Estimates for ideal, clean interfaces

## BP(100)/BaF2(110) interface
ML-r2SCAN+rVV10 results
work of separation (WoS): 1.08 J/m2

## YbPd(111)/ScSi(001) interface
ML-r2SCAN+rVV10 results
work of separation (WoS): 2.59 J/m2

## Ba2PCl(10-14)/RbH(100) interface
ML-r2SCAN+rVV10 results
work of separation (WoS): 0.41 J/m2

## Mo2B(001)/Bi2TeO6(010) interface
ML-r2SCAN+rVV10 results
remark: this method failed a lab check: work of separation
work of separation (WoS): 3.81 J/m2

## ZrW2(100)/Nb3Si2(100) interface
ML-r2SCAN+rVV10 results
work of separation (WoS): 4.45 J/m2

## F-43m HoNiSb(110) on Cmcm Gd3NbO7(100)
ML-r2SCAN+rVV10 results
work of separation (WoS): 1.62 J/m2

## I4/mcm KN3(001) on Fm-3m Cs2GeF6(110)
ML-r2SCAN+rVV10 results
work of separation (WoS): 0.27 J/m2

## Fm-3m TiN(100) on R-3m AgInO2(01-12)
ML-r2SCAN+rVV10 results
remark: this method failed a lab check: work of separation
work of separation (WoS): 1.47 J/m2

## Fm-3m La(111) on R-3m B13C2(0001)
ML-r2SCAN+rVV10 results
work of separation (WoS): 3.84 J/m2

## TiSi2(021) [Cmcm]/ThO2(111) interface
ML-r2SCAN+rVV10 results
remark: this method failed a lab check: work of separation
work of separation (WoS): 0.91 J/m2

## Y2O3(110)/NiF2(100) interface
ML-r2SCAN+rVV10 results
work of separation (WoS): 0.9 J/m2

## HfIr3(100)/Y2C3(100) interface
ML-r2SCAN+rVV10 results
work of separation (WoS): 3.83 J/m2